ML estimates for known or invented materials (not simulated directly)

Sn4Cr3Se [Cmmm] by ML-r²SCAN+rVV10 -> ε″ (interband, 1.25 eV) 26.7